Machine-learning estimates, not calculations

Within ML-r2SCAN+rVV10, the trigonal Ti₆O(101̄0)/hexagonal Ta₃AlC₂(0001) interface is found to have a work of separation of 4.41 J m-2.
the B2 TiTc(110)/cubic lanthanum nitride (100) interface was studied in ML-r2SCAN+rVV10 (remark: this method failed a lab check: work of separation), where its work of separation equals 2.06 J m-2.